Estimated by a model fitted to DFT

[surrogate r²SCAN+rVV10] YH₂(111) (Fm3̄m) grown on YMg(100) (Pm3̄m): work of separation = 1.44 J/m²
[surrogate r²SCAN+rVV10] Al(111) (Fm3̄m) grown on RbErO₂(101̄4) (R3̄m) (remark: this method failed a lab check: work of separation): work of separation = 0.89 J/m²